Predictions of a model fitted to DFT for known or invented materials.

[ML-r²SCAN+D3] amorphous Mg12Sb12S68Te8 (remark: a learned potential made the glass): formation energy = -0.3 eV/atom